These calculated values have been blurred a little, so none is exact.

At the approximate r²SCAN+rVV10 level, the unrelaxed work of separation W_sep for monolayer WSi2N4 supported on Cu(111) is about 0.11 J m-2.
Our approximate DFT-r2SCAN estimate of the partition energy ΔE_part (Si0.75Ge0.25 − Si) for Zn in place of Ge or Si at the interface of Si0.75Ge0.25 on Si(110) (1.19×10¹⁴ per cm²) (remark: the alloy is an ordered stand-in) is about -0.06 eV.
For the H interstitial neighboring a Sn dopant on a Hf site in monoclinic HfO2 (#14), approximate DFT-r2SCAN gives the metastable (-2/-3) defect level above the top of the valence band as about 3.8 eV.
We consider diffusion of the Mo_Ni-V_Ni complex in fluorite-type NiSi2 (#225) (remark: In r2SCAN the search met a form with two or more host atoms on other elements' sites, 2.7 eV under the path's top; The r2SCAN search in 96 sites also met a path whose top is at only about 2.5 eV), for which the approximate DFT-r2SCAN energy at the top of the highest solute-atom jump is about 3.6 eV.
